crystal & theory & remark & unrelaxed interfacial separation energy per unit area [J/m^2] \\
\hline
crystalline AuRu on amorphous HfSiO4 & ML-DFT-r2SCAN & a learned potential made the glass & 0.55 \\
W3La on amorphous Al2O3 & ML-DFT-r2SCAN & a learned potential made the glass & 2.34 \\